Within ML-r2SCAN, Ti3Au on CdSe(10-10) is found to have an interface energy of 0.0 J/m².